Calculated results with some random noise added

Within approximate HSE06, N_As + V_As complex carrying total charge -1 in zinc-blende AlAs is found to have a rate-limiting migration barrier (in all three dimensions) of 2.29 eV.

Within approximate r2SCAN, Mo in interstitial configuration with charge +3 in In2O3 (bixbyite, unpaired electrons: 3) (remark: At the lowest form or the saddle a carrier is only weakly bound, and spreads over much of the supercell) is found to have a kinetic barrier to long-range diffusion (in all three dimensions) of 2.3 eV.

The -1 state of B in interstitial configuration in HfSiO4 (I41/amd) (zircon-type) was studied in approximate HSE06, where its migration barrier (along [0 1 0]) equals 1.44 eV.